According to ML-r2SCAN, Nb4Li3O12 (P1) has a mean linear CTE at 300 K of 11.9 10⁻⁶/K.

At the ML-r2SCAN level, Ga3Pt4Ge5 (P-43m) shows a predicted bandgap energy of 0.00 eV.

At the ML-r2SCAN+rVV10 level, the tetragonal Mo2N (001)/antifluorite K2Te (111) interface (remark: this method failed a lab check) shows a work of separation per unit area of 0.56 J/m^2.

At the ML-r2SCAN+rVV10 level, CsCuCrTeSe2 (P-3m1) shows an incompressibility of 40.2 GPa.